Neither calculated nor measured, every value below is a machine-learned model's estimate of what the named method would find. Some random noise has been added.

Evaluating the binding energy of the added interstitial for the defect in silicon made by adding the Mo_i defect to the vacancy-centred SnV cluster (remark: all defects neutral) with ML-predicted HSE06 gives 2.26 eV.
The predicted trap binding energy (last interstitial only, all species neutral, positive if trapped) for the complex formed when Li at an interstitial site joins the dopant-decorated vacancy Se2V in Si (Fd-3m), using ML-predicted HSE06, is 1.8 eV.
Entry for a complex of Ru substituting for Ge and the Sn_Ge substitutional defect at nearest-neighbour separation in Ge (Fd-3m): ML-predicted HSE06 pair binding energy (energy of the isolated neutral defects minus that of the neutral pair) = -0.2 eV.
Note on an extra Fe atom between lattice sites held at a complex of one vacancy and two Si on adjoining lattice sites in germanium (remark: all defects neutral): binding energy of the added interstitial with ML-predicted HSE06 is 4.3 eV.
Within the ML-predicted HSE06 approximation, the total cluster binding energy for a cluster of three Mg and one Si substituted next to a vacancy in germanium (remark: all defects neutral) takes the value 3.3 eV.
The ML-predicted HSE06 functional places the interstitial detachment energy (cost of moving the added interstitial far from the cluster, all species neutral) for one F atom in an interstitial position bound to a complex of one vacancy and three Sn on adjoining lattice sites in germanium at 1.9 eV.
The table lists the ML-predicted HSE06 total vacancy-dopant binding energy for the dopant-decorated vacancy C2V in Si (Fd-3m) (remark: all defects neutral) as 1.1 eV.
[ML-predicted HSE06] The pairing energy (isolated neutral defects minus neutral pair, positive if bound) for a single Cu atom replacing Ge in the first coordination shell of Zn on the Ge sublattice in SiGe (F-43m) is 0.82 eV.
Modelling a single Au interstitial paired with interstitial Ta at nearest-neighbour distance in germanium with ML-predicted HSE06, one finds that the neutral binding energy (referenced to the two isolated neutral defects, positive if pairing is favoured) is 1.4 eV.
ML-predicted HSE06 puts the total binding energy (energy released on assembling the neutral cluster from isolated neutral defects) for a vacancy with three Ge and one C on neighbouring lattice sites in Si at 1.98 eV.
Estimated trapping energy (energy released when the neutral cluster binds one more neutral interstitial) for a vacancy decorated with four N on adjacent substitutional sites in Si (Fd-3m) after capturing Fe at an interstitial site (ML-predicted HSE06): about 0.5 eV.
The predicted defect-pair binding energy for P at a site normally held by Si and a substitutional Ba atom in adjacent positions in the Si (Fd-3m) lattice (remark: all defects neutral), using ML-predicted HSE06, is 2.0 eV.
For the dopant-decorated vacancy N2V in silicon with interstitial H attached (remark: all defects neutral), ML-predicted HSE06 gives the incremental interstitial binding energy as 2.52 eV.
Note that the ML-predicted HSE06 trap binding energy (last interstitial only, all species neutral, positive if trapped) for Si containing interstitial W attached to the C2V complex is 4.0 eV.
The short answer is that the ML-predicted HSE06 binding energy (separated minus paired, all defects neutral) for a complex of one Ag atom in an interstitial position and substitutional Ti at nearest-neighbour separation in Si is 2.69 eV.
